Surrogate-model predictions for known or invented materials (not calculations).

Q: What does ML-r²SCAN+rVV10 give for Ca2SrCs3Cl9 [P-3m1]?
A: The electron effective mass m* is 0.47 m₀.

Task: estimate the ML-DFT-HSE06 result for In3Mn3YLa4AcTe12 [P21/m].
Answer: ε_∞ 9.8

Q: What does ML-r²SCAN with HSE06's shift give for GeO2-TiO2 glass (35 mol% TiO2, balance GeO2) (remark: a learned potential made the glass; this method failed a lab check)?
A: The estimated optical band gap E_g from the Tauc plot is 4.68 eV.

Task: estimate the ML-RPBE result for a PtTiO4(100) slab [Cmmm].
Answer: O adsorption energy (RPBE) 2.60 eV